formula	functional	remark	Ec − EF at the interface [eV]
titanium monosilicide–F-terminated diamond (111) interface	ML-r2SCAN with HSE06 band edges	this method failed a lab check	0.7
NbMnGe on InAlAs2(110)	ML-r2SCAN with HSE06 band edges	this method failed a lab check	0.4
VNi3 on SiGe(110)	ML-r2SCAN with HSE06 band edges	this method failed a lab check	0.7
VGe2 on AlGaN2(000-1)	ML-r2SCAN with HSE06 band edges	this method failed a lab check	1.7
tantalum carbide–6H-SiC (0001) interface	ML-r2SCAN with HSE06 band edges	this method failed a lab check	0.1
AuPb₃–SiGe (110) interface	ML-r2SCAN with HSE06 band edges	this method failed a lab check	0.9
ZrRh₃–germanium (001) interface	ML-r2SCAN with HSE06 band edges	this method failed a lab check	0.6
YPt₃–aluminum nitride (0001̄) interface	ML-r2SCAN with HSE06 band edges	this method failed a lab check	2.9
ZrIr₃–InAlP₂ (110) interface	ML-r2SCAN with HSE06 band edges	this method failed a lab check	1.0
tungsten carbide–SiGe (110) interface	ML-r2SCAN with HSE06 band edges	this method failed a lab check	0.6
Hf2Si on CdSe(0001)	ML-r2SCAN with HSE06 band edges	this method failed a lab check	-0.6
TiCu on 4H-SiC(000-1)	ML-r2SCAN with HSE06 band edges	this method failed a lab check	1.0